Estimates for ideal, clean interfaces

[estimated r²SCAN+rVV10] Pm-3m HfRu(110) on Im-3m Mo(110): ideal work of separation (W_sep) = 5.69 J/m²
[estimated r²SCAN+rVV10] Hf(0001) on WC-ended W2C(110) (ζ-Fe2N structure) (remark: this method has passed no lab check, and failed one on pairs that react): separation work = 5.26 J/m²
[estimated r²SCAN+rVV10] hexagonal La (0001) on top of hexagonal Al5C3N (0001) (remark: this method failed a lab check: work of separation): ideal work of separation (W_sep) = 1.3 J/m²
[estimated r²SCAN+rVV10] fcc Pb (110) on top of tetragonal ZrO2 (001) (remark: this method failed a lab check: work of separation): ideal work of separation (W_sep) = 0.46 J/m²
[estimated r²SCAN+rVV10] wurtzite-structured GaN (10−10)/Ti (0001) interface (remark: this method failed its lab check): separation work = 3.37 J/m²
[estimated r²SCAN+rVV10] C-type Pr2O3 (110) on top of perovskite YScO3 (001): ideal work of separation (W_sep) = 1.71 J/m²
[estimated r²SCAN+rVV10] cubic HfB12 (111) on top of TaN (10-10) [P-62m]: ideal work of separation (W_sep) = 5.15 J/m²
[estimated r²SCAN+rVV10] tetragonal BiOI (001) on top of cubic MgSe2 (100): ideal work of separation (W_sep) = 0.2 J/m²
[estimated r²SCAN+rVV10] P4/mmm NbIr(101) on P-3m1 Ta2C(01-11): ideal work of separation (W_sep) = 4.35 J/m²
[estimated r²SCAN+rVV10] tetragonal Sn (100) on top of orthorhombic TiGe2 (010): ideal work of separation (W_sep) = 1.29 J/m²
[estimated r²SCAN+rVV10] monoclinic MoO2 (100) on top of hexagonal Be (0001): ideal work of separation (W_sep) = 2.08 J/m²
[estimated r²SCAN+rVV10] Pbca HfO2(010) on R-3m NaN3(01-12): ideal work of separation (W_sep) = 0.96 J/m²
[estimated r²SCAN+rVV10] trigonal La2O2S (01-11) on top of tetragonal Sr2TiO4 (001): ideal work of separation (W_sep) = 0.97 J/m²
[estimated r²SCAN+rVV10] Na(110) on LaScO3(010) (orthorhombic perovskite structure) (remark: this method failed a lab check: a work of adhesion's change between two substrates): separation work = 1.08 J/m²
[estimated r²SCAN+rVV10] P-31c Ti6O(0001) on P63/mmc Ti2GaN(0001): ideal work of separation (W_sep) = 4.76 J/m²
[estimated r²SCAN+rVV10] cubic KBr (100) on top of orthorhombic As2SO6 (001): ideal work of separation (W_sep) = 0.26 J/m²
[estimated r²SCAN+rVV10] Cmc21 Sr2Nb2O7(010) on F-43m CuBr(110): ideal work of separation (W_sep) = 0.57 J/m²
[estimated r²SCAN+rVV10] orthorhombic SrNbO3 (010) on top of rhombohedral TlBiS2 (01-12) (remark: this method failed a lab check: work of separation): ideal work of separation (W_sep) = 1.17 J/m²
[estimated r²SCAN+rVV10] tetragonal FeNi (001) on top of hexagonal Zr (0001): ideal work of separation (W_sep) = 3.87 J/m²
[estimated r²SCAN+rVV10] tetragonal Pt3Ge (101) on top of tetragonal Ta5Si3 (101): ideal work of separation (W_sep) = 4.58 J/m²
[estimated r²SCAN+rVV10] P4/mmm MnAl(001) on P21/m Nb2Se3(10-1): ideal work of separation (W_sep) = 1.57 J/m²
[estimated r²SCAN+rVV10] bcc W (111) on top of B20 PdGa (111): ideal work of separation (W_sep) = 4.27 J/m²
[estimated r²SCAN+rVV10] rock salt-structured HfN (110)/RuAl (110) interface (remark: this method has passed no lab check, and failed one on pairs that react): separation work = 3.75 J/m²
[estimated r²SCAN+rVV10] orthorhombic Ir2Si (010) on top of hexagonal MgB2 (0001): ideal work of separation (W_sep) = 4.39 J/m²